Estimates, from a fitted model

Each compound, then its ML-estimated P-wave velocity [km/s]
Ca0.9Sr0.1Be2P2 | 7.7
ZnSi0.2Ge0.8Sb2 | 4.14
Pr6Sb2Os | 3.49
Ag2S0.99Se0.01 | 3.22
F | 2.49
Ag3AlC2 | 4.72
Sm0.9Ce0.1 | 2.85
Mn(CsO)2 | 3.16
Pb3P | 2.53
Ni71P29 | 5.9
CaNaSb (space group P63/mmc) | 4.20
NaLaGeS4 | 3.90
SrCaAuN | 3.81
Ba0.92Ni4Sb8.85Sn3.15 (space group Im-3) | 4.22
AlSnSe3 | 3.24
Mg1.8Zn0.2Si0.44Sn0.55Bi0.01 | 5.6